Output of a DFT surrogate for real and hypothetical materials (not calculations):

- barium carbonate (BaCO3) (Pnma), Cl_O, at the defect's most favorable μ limit: ML-r²SCAN with HSE06 band edges (remark: further charges may be stable) formation energy with Fermi level in mid gap 2.9 eV
- Sc2PtS4 (P2_1/c): ML-DFT-HSE06 estimated band gap 1.8 eV
- Pd2Sn6Ni2CoLa (P3m1): ML-DFT-r2SCAN shear modulus 44 GPa
- CsSbS2 (R-3m): ML-r²SCAN+rVV10 electron effective mass 0.3 m_e